Machine-learning estimates for materials that may not exist.

## Sn<sub>2</sub>Rh<sub>2</sub>Ga [Cmce, No. 64]
ML-r²SCAN results
elastic stiffness C12: 97 GPa